Calculated results with some random noise added

At the approximate hybrid DFT (HSE06) level, the N–P complex (N_O–P_Si) in tetragonal hafnium silicate (space group I41/amd) (remark: N_O–P_Si(+6) may not be converged; the host may rearrange around N_O–P_Si(+6); N_O(+5) may not be converged; the host may rearrange around N_O(+5)) shows a binding energy (positive if they attract) (N_O(+5) + P_Si(+1) → N_O–P_Si(+6)) of -1.3 eV.

At the approximate hybrid DFT (HSE06) level, the vacancy–vacancy complex (Va_O–Va_O) in monoclinic zirconium dioxide shows a binding energy (positive if they attract) (v_O(+1) + v_O(+1) → v_O–v_O(+2)) of -0.23 eV.

At the approximate hybrid DFT (HSE06) level, the La–Ta complex (La_Hf–Ta_Hf) in monoclinic ordered Hf0.5Zr0.5O2 (space group Pc) (ordered alloy phase) (remark: some electrons of La_Hf–Ta_Hf(-3) may be the host's own; some electrons of La_Hf–Ta_Hf(-4) may be the host's own) shows a transition level above valence band (-3/-4) of 5.61 eV.

According to approximate hybrid DFT (HSE06), Sc on Si's site next to Si on C's site in 4H-SiC (space group P63mc) has a transition level above valence band (+1/0) of 1.09 eV.

At the approximate hybrid DFT (HSE06) level, the In–O complex (In_Ga–O_As) in zinc-blende gallium arsenide (space group F-43m) shows a binding energy (positive if they attract) (In_Ga(0) + O_As(+1) → In_Ga–O_As(+1)) of 0.38 eV.

According to approximate hybrid DFT (HSE06), the Hf–H complex (Hf_La–H_i) in A-lanthana (remark: a level of Hf_La–H_i(-1) may be missing; a level of Hf_La–H_i(-2) may be missing) has a transition level above valence band (-1/-2) of 4.86 eV.

At the approximate hybrid DFT (HSE06) level, Fe on Ga's site next to interstitial Be in wurtzite GaN (space group P63mc) shows a binding energy (positive if they attract) (Fe_Ga(0) + Be_i(+2) → Fe_Ga–Be_i(+2)) of -0.45 eV.

At the approximate hybrid DFT (HSE06) level, a vacancy of Mo next to a vacancy of S in 2H-MoS2 (space group P63/mmc) (remark: a lower state of v_Mo–v_S(-1) may be missing) shows a binding energy (positive if they attract) (v_Mo(-1) + v_S(0) → v_Mo–v_S(-1)) of 2.47 eV.

At the approximate hybrid DFT (HSE06) level, P on Se's site next to a vacancy of Se in 2H-WSe2 (space group P63/mmc) shows a binding energy (positive if they attract) (between neutral defects) of 0.26 eV.

According to approximate hybrid DFT (HSE06), the F–vacancy complex (F_O–Va_O) in ferroelectric orthorhombic hafnia has a binding energy (positive if they attract) (between neutral defects) of 0.64 eV.

According to approximate hybrid DFT (HSE06), the H–H complex (H_i–H_i) in zinc-blende Si0.5Ge0.5 (space group F-43m) (ordered alloy phase) has a binding energy (positive if they attract) (between neutral defects) of 2.74 eV.

At the approximate hybrid DFT (HSE06) level, the Sn–Te complex (Sn_Si–Te_Si) in diamond cubic silicon shows a binding energy (positive if they attract) (Sn_Si(0) + Te_Si(+1) → Sn_Si–Te_Si(+1)) of 0.63 eV.

According to approximate DFT (r2SCAN), interstitial Ca (Ca_i) diffusion in orthorhombic yttrium fluoride (doubly positive) has a migration barrier (along [0 1 0]) of 0.86 eV.

According to approximate hybrid DFT (HSE06), the Ge–vacancy complex (Ge_Al–Va_O) in alpha-aluminum oxide (remark: Ge_Al–v_O can rearrange into a lower defect) has a binding energy (positive if they attract) (Ge_Al(+1) + v_O(+2) → Ge_Al–v_O(+3)) of -0.75 eV.

At the approximate hybrid DFT (HSE06) level, the Mg–Na complex (Mg_Ti–Na_Sr) in tetragonal STO (space group I4/mcm) (remark: sensitive to the host's soft mode; the perfect host can distort, which the reference lacks; the host may rearrange around Mg_Ti–Na_Sr(0); the host may rearrange around Mg_Ti(0)) shows a binding energy (positive if they attract) (Fermi level at the host's own trapped hole's level) of 0.31 eV.

At the approximate hybrid DFT (HSE06) level, Ga on Ge's site next to Ga on Ge's site in rutile GeO2 (space group P42/mnm) shows a binding energy (positive if they attract) (Fermi level at the valence band's top) of 0.28 eV.